compound & symmetry & method & predicted least direct gap [eV] \\
\hline
Cs$_4$HICl$_2$ & P2/m, monoclinic & ML-DFT-HSE06 & 4.27 \\